Estimated by a model fitted to DFT

* I4/mmm WSi2(001) on Pnma Ni2Si(100): ML-estimated r2SCAN+rVV10 work of separation W_sep 4.5 J/m2
* α-W (111) on top of orthorhombic Ir3Si4 (100): ML-estimated r2SCAN+rVV10 work of separation W_sep 4.57 J/m2
* rhombohedral LiPb (10-11) on top of hexagonal Tc (10-11): ML-estimated r2SCAN+rVV10 work of separation W_sep 2.52 J/m2
* C2/c ZnSiO3(100) on Fddd Ag2SeO4(001): ML-estimated r2SCAN+rVV10 work of separation W_sep 0.99 J/m2
* trigonal TiTe2 (0001) on top of cubic BaS (100): ML-estimated r2SCAN+rVV10 (remark: this method failed a lab check: work of separation) work of separation W_sep 0.38 J/m2
* P63mc ZnO(10-10) on P-3m1 MgI2(01-11): ML-estimated r2SCAN+rVV10 work of separation W_sep 0.92 J/m2
* cubic ZrC (100) on top of cubic V3Sb (100): ML-estimated r2SCAN+rVV10 work of separation W_sep 3.51 J/m2
* face-centered cubic Ag (100) on top of cubic Mo3Si (110): ML-estimated r2SCAN+rVV10 work of separation W_sep 2.65 J/m2
* orthorhombic ScSi (001) on top of trigonal Sb2Te (0001): ML-estimated r2SCAN+rVV10 work of separation W_sep 0.91 J/m2
* R-3 MgPSe3(0001) on R-3m AgScO2(0001): ML-estimated r2SCAN+rVV10 work of separation W_sep 0.84 J/m2
* rhombohedral Ba2NF (01-12) on top of trigonal MgBr2 (0001): ML-estimated r2SCAN+rVV10 work of separation W_sep 0.28 J/m2
* hexagonal WC (10-11) on top of A15 Cr3Si (110): ML-estimated r2SCAN+rVV10 work of separation W_sep 5.21 J/m2
* fcc Pb (100) on top of orthorhombic LaRh (010): ML-estimated r2SCAN+rVV10 work of separation W_sep 1.62 J/m2
* cubic Mg2Sn (111) on top of cubic GaAs (111)B: ML-estimated r2SCAN+rVV10 work of separation W_sep 1.37 J/m2
* anti-ThCr2Si2-type Gd2BiO2 (001) on top of rhombohedral LiPb (11-20): ML-estimated r2SCAN+rVV10 work of separation W_sep 1.32 J/m2
* Fm-3m SrCl2(111) on Fm-3m PbS(110): ML-estimated r2SCAN+rVV10 work of separation W_sep 0.3 J/m2
* Ti (0001)/fluorite-structured CaF2 (110) interface: ML-estimated r2SCAN+rVV10 (remark: this method failed a lab check: a work of adhesion's change between two substrates) work of separation W_sep 0.97 J/m2
* scheelite CaWO4 (112) on top of rhombohedral SnSb2Te4 (0001): ML-estimated r2SCAN+rVV10 work of separation W_sep 0.28 J/m2
* hexagonal Zr (0001) on top of orthorhombic FeSe2 (001): ML-estimated r2SCAN+rVV10 (remark: this method failed a lab check: work of separation) work of separation W_sep 3.49 J/m2
* Fm-3m LaTe(100) on P212121 Ag2SiO3(001): ML-estimated r2SCAN+rVV10 (remark: this method failed a lab check: work of separation) work of separation W_sep 1.96 J/m2
* cubic Ge (100) on top of tetragonal SmSF (001): ML-estimated r2SCAN+rVV10 work of separation W_sep 0.94 J/m2
* hexagonal NbN (10-11) on top of FeB-type ZrGe (110): ML-estimated r2SCAN+rVV10 work of separation W_sep 2.81 J/m2
* Pm-3m VIr3(111) on P63/mmc Mg(0001): ML-estimated r2SCAN+rVV10 work of separation W_sep 3.28 J/m2
* tetragonal TiGa3 (112) on top of kagome CoSn (10-10): ML-estimated r2SCAN+rVV10 work of separation W_sep 2.62 J/m2
* cubic NbO (100) on top of hexagonal MoTe2 (0001): ML-estimated r2SCAN+rVV10 (remark: this method failed a lab check: work of separation) work of separation W_sep 1.33 J/m2
* Sr (001)/B-terminated aluminium diboride-structured ZrB2 (0001) interface: ML-estimated r2SCAN+rVV10 (remark: this method has passed no lab check, and failed one on pairs that react) work of separation W_sep 3.03 J/m2
* α-Al (100) on top of cubic BaMoO3 (110): ML-estimated r2SCAN+rVV10 work of separation W_sep 1.49 J/m2
* cubic GaP (110) on top of rhombohedral Bi2Te2Se (0001): ML-estimated r2SCAN+rVV10 work of separation W_sep 0.27 J/m2
* hexagonal Be (0001) on top of tetragonal GeO2 (100): ML-estimated r2SCAN+rVV10 (remark: this method failed a lab check: work of separation) work of separation W_sep 1.45 J/m2
* fcc Pt (111) on top of orthorhombic Ni3B (001): ML-estimated r2SCAN+rVV10 work of separation W_sep 4.7 J/m2
* R-3c NdAlO3(0001) on P2/c ScNbO4(010): ML-estimated r2SCAN+rVV10 work of separation W_sep 1.81 J/m2
* C2/m Ga2O3(100) on Pm-3m CsAu(100): ML-estimated r2SCAN+rVV10 work of separation W_sep 0.57 J/m2